GaAs0.125P0.875/In0.5Ga0.5As on GaAs(001)
functional: ML-HSE06 + SOC
remark: this method failed a lab check
valence band offset (GaAs₀.₁₂₅P₀.₈₇₅ relative to In₀.₅Ga₀.₅As): -0.41 eV

NaCuGaO3 in Pnma, (100) surface
functional: ML-r²SCAN+rVV10
ionization potential: 4.08 eV

Y5GeTe5 in C2/m
functional: ML-r²SCAN+rVV10
compression modulus: 54 GPa

hexagonal NbN (10-11) grown on monoclinic La₂SiO₅ (10-1)
functional: ML-r²SCAN+rVV10
remark: this method failed a lab check
ideal work of separation: 1.88 J/m2

CuPd(110) on C(001) (diamond structure)
functional: ML-r²SCAN+rVV10
remark: this method failed a lab check
ideal work of separation: 3.21 J/m2

Zr₄TaC₅ in #139, point defect V_C⁰, under carbon-rich conditions
functional: ML-r2SCAN
E_f: 0.63 eV

BeTe in P63mc, interstitial Na, in the growth that favours it most
functional: ML-r²SCAN with HSE06 band edges
remark: further charges may be stable
E_form (E_F at midgap): 2.26 eV

Sm₂Zn₆Ge₃ in #189
functional: ML-r2SCAN
remark: 4f levels left out
predicted VBM–CBM gap: 0.00 eV

LaHfAl₃Co₇ in #155
functional: ML-PBEsol
shear modulus: 61 GPa

Ga₁₀Sb₂₇Se₆₃ glass (at.%)
functional: ML-r²SCAN+rVV10
remark: a learned potential made the glass
formation energy E_f: -0.27 eV per atom

ZnAlAsTe in #160, (11-20)-oriented surface
functional: ML-r2SCAN
ionization potential: 5.48 eV

largely disordered PtMo/a-HfSiO₄
functional: ML-r2SCAN
remark: a learned potential made the glass
W_sep (unrelaxed): 1.78 J/m2